Machine-learning estimates, not calculations

monoclinic HfO2, nearest-neighbour configuration of substitutional Si on the Hf site and Be substituting for Hf by ML-predicted HSE06 (remark: shallow levels aren't counted) → thermodynamic charge transition level (-3/-4) from the valence band 5.43 eV
Hf0.5Zr0.5O2 in hafnia's polar orthorhombic form, with Hf and Zr in alternate (001) planes, Ag on Hf's site next to Si on Hf's site by estimated HSE06 (remark: shallow levels aren't counted) → E(-2/-3) − E_VBM 1.84 eV
beta-SiC, Mn on the C sublattice immediately neighbouring one Sc atom in place of a host C atom by ML-HSE06 (remark: shallow levels aren't counted) → +2/+1 charge-state transition energy above the VBM 1.01 eV
low quartz (SiO2), Zr_Si-N_i complex by ML-HSE06 (remark: shallow levels aren't counted) → thermodynamic +2/+1 level above the valence band 0.81 eV
alpha-Al2O3 (R-3c), Hf on the Al sublattice and a single Se atom replacing O on neighbouring sites by ML-predicted HSE06 (remark: shallow levels aren't counted) → ε(+3/+2) above the valence band maximum 0.98 eV
monoclinic ZrO2, Be_Zr-V_Zr complex by estimated HSE06 (remark: shallow levels aren't counted) → transition level above valence band (0/-1) 1.6 eV
α-GaN, single Be interstitial immediately neighbouring Si occupying one Ga site by ML-estimated HSE06 (remark: shallow levels aren't counted) → E(+3/+1) − E_VBM 2.81 eV
MgO (Fm-3m), In-on-Mg substitution next to Cd occupying one Mg site by ML-HSE06 (remark: shallow levels aren't counted) → position of the +1/0 level above the VBM 5.94 eV
zinc-blende AlAs (F-43m), one Si atom in place of a host Al atom and Br on the As sublattice side by side by surrogate HSE06 (remark: shallow levels aren't counted) → +2/+1 level, VBM-referenced 0.8 eV
β-Ga2O3, complex of beryllium on the gallium site and substitutional tantalum on the gallium sublattice by ML-HSE06 (remark: shallow levels aren't counted) → transition level above valence band (+1/0) 3.81 eV
beta-Si3N4 (P63/m), Al substituting for Si beside Ag at a Si site by estimated HSE06 (remark: shallow levels aren't counted) → energy of the -3/-4 transition above the valence band top 3.74 eV
diamond (C), N-on-C substitution adjacent to Si at a site normally held by C by ML-estimated HSE06 (remark: shallow levels aren't counted) → (0/-1) level measured from the valence band maximum 4.3 eV
tetragonal SrTiO3, Sn at a site normally held by Sr as a nearest neighbour of one Sn atom in place of a host Sr atom by ML-HSE06 (remark: shallow levels aren't counted) → transition level above valence band (+4/+2) 2.57 eV
cubic CaF2, F interstitial and the Ba-on-Ca substitution side by side by surrogate HSE06 (remark: shallow levels aren't counted) → E(0/-1) − E_VBM 2.03 eV
h-BN (P63/mmc), Sb at a B site next to a Cl atom at an interstitial site by ML-HSE06 (remark: shallow levels aren't counted) → location of ε(+3/+1) above the valence band edge 0.84 eV